Learned estimates of DFT results (not calculations).

[ML-GW (G₀W₀@r2SCAN)] CaZn3Te4 (P-62c, #190): predicted bandgap energy = 2.18 eV
[ML-r2SCAN] Ca3Ga2As2S2 (R-3m, #166), (01-18) surface plane: ionization potential = 3.68 eV
[ML-r2SCAN] BaAgAl5 (P312, #149): rigidity modulus = 33.8 GPa
[ML-r2SCAN] Tb2RhY3 (P6_3/mmc, #194): resistivity ρ at 300 K = 141 μΩ-cm